Estimates, from a fitted model

# ML-estimated melting temperature T_m [kelvins]; ML-estimated polycrystalline shear modulus [GPa]
CsLi3Ta2O7: 1359, 36
strontium hydroxide (Sr(OH)2): 1016, 20
B2N (P6/mmm): 1700, 130
Lu3Ni2S2: 1663, 47
LiB2RhO5: 1351, 61
cubic Rb3TbCl6 (Fm-3m): 1091, 7.6
AlNi2: 1498, 68
AlAu2: 1101, 36